Calculated results with some random noise added

Crystal & Space group & System & Method & Remark & Result \\
\hline
2H-molybdenum disulphide & P63/mmc, No. 194 & (O_S–V_Mo) defect complex & approximate HSE06 hybrid DFT & - & transition level below conduction band (-1/-2) 0.4 eV \\
4H-silicon carbide & - & (C_i–H_i) defect complex & approximate HSE06 hybrid DFT & - & transition level below conduction band (0/-1) 0.99 eV \\
monoclinic HfO2 & P21/c & Ba on Hf's site next to Ba on Hf's site & approximate HSE06 hybrid DFT & a lower state of Ba_Hf–Ba_Hf(+1) may be missing & transition level below conduction band (+1/0) 4.8 eV \\
diamond cubic silicon & - & (B_Si–C_i) defect complex & approximate HSE06 hybrid DFT & - & transition level below conduction band (0/-1) -0.19 eV \\